The following values are all machine-learning estimates of the named functional's results, rather than calculations or measurements. Some random noise has been added.

The ML-HSE06 defect-defect binding energy for a complex of substitutional Pd on the La site and one Te atom in place of a host O atom at nearest-neighbour separation in hexagonal La2O3 (remark: all defects neutral) is 2.02 eV.
When W substituting for In and Be on the Ga sublattice side by side in crystalline InGaZnO4, with Ga and Zn ordered in rows (remark: all defects neutral) is treated with ML-HSE06, the defect-pair binding energy is about 1.64 eV.
Entry for a complex of one Mg atom in place of a host Ga atom and the Ti-on-Ga substitution at nearest-neighbour separation in zinc-blende GaAs: ML-HSE06 binding energy (neutral pair relative to its separate neutral parts, positive if bound) = 2.0 eV.
In ML-HSE06, the neutral-pair binding energy (positive when the pair is more stable than its separate neutral parts) associated with the centre in anatase TiO2 resulting from the capture of interstitial H by a vacancy on the O sublattice is 1.1 eV.
Entry for a pair of adjacent defects in LaAlO3 comprising Br occupying one O site and C substituting for O: ML-HSE06 complex binding energy (sum of the two neutral formation energies minus that of the neutral pair) = about 3.4 eV.
The defect binding energy (pair and separate parts all uncharged, positive means bound) for an extra O atom between lattice sites immediately neighbouring the W interstitial in CeO2 (Fm-3m), according to ML-HSE06, is 2.4 eV.
ML-HSE06 puts the neutral-pair binding energy for the V_Ca defect and a vacancy on the Ca sublattice in adjacent positions in the fluorite CaF2 lattice at -0.55 eV.
Going by ML-HSE06, the association energy (energy released on pairing, with all species neutral) for a complex of interstitial Co and Sb substituting for O at nearest-neighbour separation in Al2O3 (R-3c) should be about 4.50 eV.
ML-HSE06 | the Ti interstitial and the Au_i defect on neighbouring sites in HfSiO4 (I41/amd) (remark: all defects neutral) | binding energy | about 2.9 eV
